Surrogate-model predictions

At the surrogate HSE06 level, a P–Cu defect pair (P(Si)–Cu(i)) in quartz (silica) (space group No. 154) (remark: shallow levels aren't counted) shows a transition level below conduction band (+2/0) of 3.93 eV.
According to surrogate HSE06, a Fe–P defect pair (Fe(Al)–P(N)) in aluminum nitride (remark: shallow levels aren't counted) has a transition level below conduction band (+1/0) of 4.08 eV.
At the ML-HSE06 level, a Be–Sr defect pair (Be(Hf)–Sr(Hf)) in monoclinic hafnium oxide (remark: shallow levels aren't counted) shows a transition level below conduction band (0/-1) of 4.37 eV.
According to ML-HSE06, an As–O defect pair (As(P)–O(P)) in indium phosphide (remark: shallow levels aren't counted) has a transition level below conduction band (+1/0) of 0.2 eV.